Predictions of a model fitted to DFT for known or invented materials (not calculations):

RhSbAs (space group P2_1/c), H interstitial defect (H_i), Δμ at the growth limit of lowest defect ΔHf | ML-r2SCAN with HSE06 band edges (remark: further charges may be stable) | formation energy with Fermi level at valence band top (charge +1) 1.24 eV
SnZnCuNaTe4 (space group I-4), Zn-on-Cu antisite defect (Zn_Cu), Δμ at the growth limit of lowest defect ΔHf | ML-r2SCAN+rVV10 with HSE06 band edges (remark: further charges may be stable) | formation energy with Fermi level at valence band top (charge +1) -0.13 eV
Cu2CaSe2 (space group P-3m1), Cu self-interstitial (Cu_i), Δμ at the growth limit of lowest defect ΔHf | ML-r2SCAN with HSE06 band edges (remark: further charges may be stable) | formation energy with Fermi level at valence band top (charge +1) 0.65 eV
ordered GaP0.75As0.25 (space group I-42m), P vacancy defect (v_P), Δμ at the growth limit of lowest defect ΔHf | ML-r2SCAN+rVV10 with HSE06 band edges (remark: further charges may be stable) | formation energy with Fermi level at valence band top (charge +1) 1.82 eV
anti-Ruddlesden–Popper Bi2Ca4O, H interstitial defect (H_i), Δμ at the growth limit of lowest defect ΔHf | ML-r2SCAN+rVV10 with HSE06 band edges (remark: further charges may be stable) | formation energy with Fermi level at valence band top (charge +1) 1.34 eV
ZrBaS3 (space group Pnma), Al substituting for Zr (Al_Zr), Δμ at the growth limit of lowest defect ΔHf | ML-r2SCAN+rVV10 with HSE06 band edges (remark: further charges may be stable) | formation energy with Fermi level at valence band top (charge +1) 1.02 eV
Pt2TlSe3 (space group P-3m1), Br substituting for Se (Br_Se), Δμ at the growth limit of lowest defect ΔHf | ML-r2SCAN with HSE06 band edges (remark: further charges may be stable) | formation energy with Fermi level at valence band top (charge +1) 0.89 eV
BaSe (space group Fm-3m), F substituting for Se (F_Se), Δμ at the growth limit of lowest defect ΔHf | ML-r2SCAN+rVV10 with HSE06 band edges (remark: further charges may be stable) | formation energy with Fermi level at valence band top (charge +1) -1.81 eV
KLaTe2 (space group R-3m), interstitial H, in the growth that favours it most | ML-r2SCAN+rVV10 with HSE06 band edges (remark: further charges may be stable) | formation energy with Fermi level at valence band top (charge +1) 0.72 eV
Li2AgSbS4 (space group I-4), Li vacancy, in the growth that favours it most | ML-r2SCAN with HSE06 band edges (remark: further charges may be stable) | formation energy with Fermi level at valence band top (charge +1) 1.12 eV
WLu2O6 (space group P2_12_12_1), Mn substituting for W (Mn_W), Δμ at the growth limit of lowest defect ΔHf | ML-r2SCAN with HSE06 band edges (remark: further charges may be stable) | formation energy with Fermi level at valence band top (charge +1) 1.73 eV
Ag2InGaS4 (space group I-4), F on S's site, in the growth that favours it most | ML-r2SCAN with HSE06 band edges (remark: further charges may be stable) | formation energy with Fermi level at valence band top (charge +1) 0.15 eV
UTm6O12 (space group R-3), Nb substituting for U (Nb_U), Δμ at the growth limit of lowest defect ΔHf | ML-r2SCAN with HSE06 band edges (remark: further charges may be stable) | formation energy with Fermi level at valence band top (charge +1) 1.65 eV
ZrNiSn (space group F-43m), interstitial H, in the growth that favours it most | ML-r2SCAN with HSE06 band edges (remark: further charges may be stable) | formation energy with Fermi level at valence band top (charge +1) 0.64 eV
pyrochlore Sn2Lu2O7, F substituting for O (F_O), Δμ at the growth limit of lowest defect ΔHf | ML-r2SCAN with HSE06 band edges (remark: further charges may be stable) | formation energy with Fermi level at valence band top (charge +1) -2.33 eV
RhInCa3O6 (space group R-3c), vanadium substituting for Rh, Δμ at the growth limit of lowest defect ΔHf | ML-r2SCAN with HSE06 band edges (remark: further charges may be stable) | formation energy with Fermi level at valence band top (charge +1) -0.44 eV
FeCaB14 (space group Imma), Al substituting for B (Al_B), Δμ at the growth limit of lowest defect ΔHf | ML-r2SCAN with HSE06 band edges (remark: further charges may be stable) | formation energy with Fermi level at valence band top (charge +1) 2.96 eV
AgCuCdSiSe4 (space group I-4), Sr on Ag's site, in the growth that favours it most | ML-r2SCAN with HSE06 band edges (remark: further charges may be stable) | formation energy with Fermi level at valence band top (charge +1) 0.90 eV
Mg2BaAs2 (space group P-3m1), Ge substituting for As (Ge_As), Δμ at the growth limit of lowest defect ΔHf | ML-r2SCAN+rVV10 with HSE06 band edges (remark: further charges may be stable) | formation energy with Fermi level at valence band top (charge +1) 1.02 eV
UPbO4 (space group Pbcm), Li interstitial defect (Li_i), Δμ at the growth limit of lowest defect ΔHf | ML-r2SCAN with HSE06 band edges (remark: further charges may be stable) | formation energy with Fermi level at valence band top (charge +1) -1.16 eV
Ag2SrS2 (space group I4_1/amd), Li substituting for Sr (Li_Sr), Δμ at the growth limit of lowest defect ΔHf | ML-r2SCAN+rVV10 with HSE06 band edges (remark: further charges may be stable) | formation energy with Fermi level at valence band top (charge +1) 1.45 eV
BiGa3(BO3)4 (space group R32), Bi vacancy, in the growth that favours it most | ML-r2SCAN with HSE06 band edges (remark: further charges may be stable) | formation energy with Fermi level at valence band top (charge +1) 4.71 eV
ordered AlSb0.5As0.5 (space group P-4m2), Si substituting for Al (Si_Al), Δμ at the growth limit of lowest defect ΔHf | ML-r2SCAN+rVV10 with HSE06 band edges (remark: further charges may be stable) | formation energy with Fermi level at valence band top (charge +1) 0.05 eV
BaHf(PO4)2 (space group C2/m), Cl on O's site, in the growth that favours it most | ML-r2SCAN with HSE06 band edges (remark: further charges may be stable) | formation energy with Fermi level at valence band top (charge +1) -2.28 eV
Ca2Zn2O2SeS (space group P3m1), Zn vacancy, in the growth that favours it most | ML-r2SCAN with HSE06 band edges (remark: further charges may be stable) | formation energy with Fermi level at valence band top (charge +1) 2.91 eV
Bi2S6O21 (space group P-1), C substituting for O (C_O), Δμ at the growth limit of lowest defect ΔHf | ML-r2SCAN with HSE06 band edges (remark: further charges may be stable) | formation energy with Fermi level at valence band top (charge +1) 2.14 eV
Bi2Te3 (space group R-3m), F substituting for Te (F_Te), Δμ at the growth limit of lowest defect ΔHf | ML-r2SCAN+rVV10 with HSE06 band edges (remark: further charges may be stable) | formation energy with Fermi level at valence band top (charge +1) 0.54 eV
Ag3K3As2 (space group R-3m), H interstitial defect (H_i), Δμ at the growth limit of lowest defect ΔHf | ML-r2SCAN+rVV10 with HSE06 band edges (remark: further charges may be stable) | formation energy with Fermi level at valence band top (charge +1) 0.66 eV
BaBPO5 (space group P3221), Cl on O's site, in the growth that favours it most | ML-r2SCAN with HSE06 band edges (remark: further charges may be stable) | formation energy with Fermi level at valence band top (charge +1) -1.19 eV
Ga3AlN4 (space group Cm), Ti on N's site, in the growth that favours it most | ML-r2SCAN with HSE06 band edges (remark: further charges may be stable) | formation energy with Fermi level at valence band top (charge +1) 3.68 eV
GaCd2AgS4 (space group I-42m), Si substituting for Ga (Si_Ga), Δμ at the growth limit of lowest defect ΔHf | ML-r2SCAN with HSE06 band edges (remark: further charges may be stable) | formation energy with Fermi level at valence band top (charge +1) -0.93 eV
NbLuO3 (space group P-1), Ti substituting for Nb (Ti_Nb), Δμ at the growth limit of lowest defect ΔHf | ML-r2SCAN with HSE06 band edges (remark: further charges may be stable) | formation energy with Fermi level at valence band top (charge +1) -0.13 eV